Crystal & Space group & Theory & D(E$_F$) [per eV per atom] \\
\hline
Sr$_3$YAl$_3$ & C2/m & ML-DFT (r2SCAN) & 0.65 \\
Zr9C4O2 & P-3c1 & ML-DFT (r2SCAN) & 0.509 \\
Zn35Ir & P-6m2 & ML-DFT (r2SCAN) & 0.187 \\
Ge$_2$Ni$_2$CuMnO$_8$ & P4/mmm & ML-r2SCAN+U & 0.211 \\
Pt$_2$Co$_2$Hg$_2$Cd$_3$ & Cmmm & ML-DFT (PBEsol) & 0.466 \\
WCo3 & R-3m & ML-DFT (r2SCAN) & 0.65 \\
Sr$_2$CdBi$_2$ & Cm & ML-r2SCAN+rVV10 & 0.0115 \\
K$_3$YZr$_2$Te$_6$ & C2/m & ML-r2SCAN+rVV10 & 0.425 \\
GaTaSn$_2$ & I4$_1$/amd & ML-DFT (r2SCAN) & 0.426 \\
Pt12SnNi3 & P4/mmm & ML-DFT (r2SCAN) & 1.14 \\
Ba$_6$Zn$_{12}$Ga$_{11}$Cu$_5$Ni$_3$ & Imm2 & ML-DFT (r2SCAN) & 0.426 \\
Zr$_{10}$Sc$_6$Cu$_5$Ag & I4/mcm & ML-DFT (r2SCAN) & 0.83 \\
CaSnRuGe$_2$ & P4mm & ML-DFT (r2SCAN) & 0.472 \\
La$_4$Cu$_3$O$_{12}$ & P3 & ML-DFT (r2SCAN) & 0.289 \\
W$_4$Tl$_4$N$_3$ & R$\bar{3}$m & ML-DFT (r2SCAN) & 0.368 \\
Y$_2$CoIrSi$_2$ & P$\bar{4}$m2 & ML-DFT (r2SCAN) & 0.378 \\